These calculated values have been blurred a little, so none is exact

4H-SiC, complex of substitutional vanadium on the Si site and substitutional B on the Si site by approximate HSE → binding energy Eb (energy released on pairing) for Fermi level at the valence band maximum 0.4 eV
monoclinic ZrO2 [P21/c], F at a site normally held by O and the Al-on-Zr substitution on neighbouring sites by approximate HSE06 → binding energy, neutral complex from neutral partners 4.65 eV
β-Ga2O3, Ti at a site normally held by Ga and the Al-on-Ga substitution side by side by approximate HSE06 → binding energy evaluated at mid-gap 0.19 eV
α-Al2O3, C on O's site next to N on O's site by approximate HSE06 → location of ε(-1/-2) above the valence band edge 5.34 eV
monoclinic HfO2 [P21/c], complex of the oxygen vacancy and a vacant oxygen site by approximate HSE06 → energy of the +1/0 transition above the valence band top 4.2 eV
wurtzite GaN, substitutional O on the N sublattice beside As at a N site by approximate HSE06 → pair binding energy at total charge +2 -0.47 eV
hexagonal La2O3, nearest-neighbour configuration of the Si_La substitutional defect and Sr on the La sublattice by approximate HSE06 → pair binding energy at total charge 0 0.17 eV
bixbyite In2O3 [Ia-3], complex of carbon at an oxygen site and a hydrogen interstitial by approximate HSE06 (remark: the host may rearrange around C_O–H_i(+5); C_O–H_i(+5) may not be converged; the host may rearrange around C_O(+4)) → fixed-charge binding energy for C_O(+4) + H_i(+1) → C_O–H_i(+5) -1.4 eV